# Machine-learning estimates for materials that may not exist

ML-DFT-r2SCAN gives Cr3GeC [Cmcm] a ρ(300 K) of 75 μΩ·cm.

ML-r²SCAN+rVV10 with HSE06 band edges gives a vacancy in S [Cmce] (at the chemical potential limit most favorable to the defect) (remark: further charges may be stable) a formation energy ΔE_f with the Fermi level at the center of the bandgap of 0.62 eV.

ML-DFT-r2SCAN predicts that the (110) Ba5Y8Zn4O21 surface [I4/m] has a specific surface energy of 1.16 J/m2.

ML-DFT-r2SCAN predicts that Zr2C [Pnma] has a plasma energy ħω_p of 2.90 eV.

ML-DFT-r2SCAN gives SrHg2Ge2 [C2/m] a bulk modulus B_0 of 49.9 GPa.

ML-DFT-r2SCAN predicts that amorphous SiAlOxNy (Si:Al = 73:27, O:N = 25:75) (remark: a learned potential made the glass) has a DC dielectric constant of 8.4.

ML-r²SCAN+rVV10 predicts that MgO-B2O3 glass (molar ratio 71.8:28.2) (remark: a learned potential made the glass) has an elastic modulus (E) of 94 GPa.

ML-DFT-HSE06 gives Ba3MgSc2O7 [P4/mmm] an estimated bandgap energy of 3.68 eV.

ML-r²SCAN+rVV10 predicts that Ti5Se4(110)/trigonal GeO2(10-11) (remark: this method failed a lab check) has a work of separation of 1.49 J/m2.

ML-DFT-HSE06 predicts that Ac3Y5Tl10Sb2S20 [P2/m] has an estimated bandgap energy of 1.42 eV.

ML-DFT-r2SCAN predicts that non-crystalline Co81Zr9B5P5 (remark: a learned potential made the glass) has a ρ of 8.29 g/cm3.

ML-DFT-r2SCAN predicts that a neutral In-site vacancy in ZrNb3In2Ge2 [P3m1] (In-rich limit) has an energy of formation of 2.06 eV.